A fitted model's guesses for possibly hypothetical materials:

[ML-r²SCAN+rVV10] Ga(010) on Zr-ended SrZrO3(101) (orthorhombic perovskite structure) (remark: this method failed a lab check): work of separation = 1.05 J/m²
[ML-r²SCAN+rVV10] TaB(111)/Zn(0001) interface (remark: this method failed a lab check): work of separation = 2.58 J/m²
[ML-r²SCAN+rVV10] Sb(0001) on Ti-ended Ti2SC(0001) (211 MAX structure) (remark: this method failed a lab check): work of separation = 2.19 J/m²
[ML-r²SCAN+rVV10] NbC(001)/Os(0001) interface (remark: this method failed a lab check): work of separation = 3.68 J/m²
[ML-r²SCAN+rVV10] Y2SiO5(−111)/Pb(001) interface (remark: this method failed a lab check): work of separation = 0.52 J/m²
[ML-r²SCAN+rVV10] Ta-ended Ta2N(0001)/Fe(110) interface (remark: this method failed a lab check): work of separation = 5.54 J/m²
[ML-r²SCAN+rVV10] Mo(110) on MoO3(100) (molybdite structure) (remark: this method failed a lab check): work of separation = 2.56 J/m²
[ML-r²SCAN+rVV10] Ir(001) on ZnGa2O4(001) (spinel structure) (remark: this method failed a lab check): work of separation = 1.59 J/m²
[ML-r²SCAN+rVV10] YOF(0001)/Ca(001) interface (remark: this method failed a lab check): work of separation = 0.42 J/m²
[ML-r²SCAN+rVV10] LaPO4(010)/Re(0001) interface (remark: this method failed a lab check): work of separation = 0.79 J/m²
[ML-r²SCAN+rVV10] Sr-ended SrHfO3(101)/Pt3Sn(111) interface (remark: this method failed a lab check): work of separation = 1.21 J/m²
[ML-r²SCAN+rVV10] CaZrO3(001)/Ni(001) interface (remark: this method failed a lab check): work of separation = 1.74 J/m²
[ML-r²SCAN+rVV10] ZrC(001)/CuPd(110) interface (remark: this method failed a lab check): work of separation = 2.80 J/m²
[ML-r²SCAN+rVV10] zinc blende-structured SiC(110)/Ir(001) interface (remark: this method failed a lab check): work of separation = 4.56 J/m²
[ML-r²SCAN+rVV10] Y2O3(110)/Ag(111) interface (remark: this method failed a lab check): work of separation = 0.88 J/m²
[ML-r²SCAN+rVV10] Ca-ended CaZrO3(010)/Au(001) interface (remark: this method failed a lab check): work of separation = 0.93 J/m²
[ML-r²SCAN+rVV10] Al2SiO5(101)/In(101) interface (remark: this method failed a lab check): work of separation = 0.45 J/m²
[ML-r²SCAN+rVV10] Au(001) on OsB2(210) (ruthenium diboride structure) (remark: this method failed a lab check): work of separation = 2.60 J/m²
[ML-r²SCAN+rVV10] Y2Si2O7(110)/Cu(001) interface (remark: this method failed a lab check): work of separation = 0.96 J/m²
[ML-r²SCAN+rVV10] Ir(001) on B2O3(01−11) (trigonal boria structure) (remark: this method failed a lab check): work of separation = 0.50 J/m²
[ML-r²SCAN+rVV10] La2SiO5(100)/Pt(111) interface (remark: this method failed a lab check): work of separation = 1.12 J/m²
[ML-r²SCAN+rVV10] MoB2(10−14)/Sr(001) interface (remark: this method failed a lab check): work of separation = 2.15 J/m²
[ML-r²SCAN+rVV10] Ti-ended Ti3AlC2(0001)/Pt3Sn(111) interface (remark: this method failed a lab check): work of separation = 5.08 J/m²
[ML-r²SCAN+rVV10] Ca-ended CaZrO3(010)/Li(110) interface (remark: this method failed a lab check): work of separation = 0.99 J/m²
[ML-r²SCAN+rVV10] CuAu(101) on HfC(001) (rock salt structure) (remark: this method failed a lab check): work of separation = 2.22 J/m²
[ML-r²SCAN+rVV10] zinc blende-structured BN(110)/TiAl(101) interface (remark: this method failed a lab check): work of separation = 2.28 J/m²
[ML-r²SCAN+rVV10] V-ended VB2(0001)/TiN(001) interface (remark: this method failed a lab check): work of separation = 3.24 J/m²
[ML-r²SCAN+rVV10] Zr-ended CaZrO3(010)/Hf(0001) interface (remark: this method failed a lab check): work of separation = 2.22 J/m²
[ML-r²SCAN+rVV10] B-ended Ta2B(001)/Ni(111) interface (remark: this method failed a lab check): work of separation = 4.91 J/m²
[ML-r²SCAN+rVV10] TaSi2(11−21)/V(110) interface (remark: this method failed a lab check): work of separation = 4.69 J/m²
[ML-r²SCAN+rVV10] SrMoO4(001)/RuAl(110) interface (remark: this method failed a lab check): work of separation = 0.93 J/m²
[ML-r²SCAN+rVV10] Nb2O5(111)/Sc(0001) interface (remark: this method failed a lab check): work of separation = 3.92 J/m²